Estimated by a model fitted to DFT

{"formula": "Fm-3m Pt(100) on P21212 Pd7Se4(010)", "xc": "estimated r2SCAN+rVV10", "work of separation W_sep [J/m2]": 2.74}
{"formula": "Cmcm ZrSi2(001) on P-3m1 La2O3(01-11)", "xc": "estimated r2SCAN+rVV10", "remark": "this method failed a lab check: work of separation", "work of separation W_sep [J/m2]": 1.42}